1. RbZnGaF₆ (Imma): ML-r2SCAN hole mass 2.37 m_e